{"formula": "CaSe", "sg": "F-43m", "xc": "ML-r²SCAN+rVV10", "κL (avg., isotopically pure, 300 K, r2SCAN-BTE) [W/(m·K)]": 7.0}
{"formula": "Sr2Mg7Ga7Ru", "sg": "Pmmn", "xc": "ML-r2SCAN meta-GGA", "incompressibility [GPa]": 53}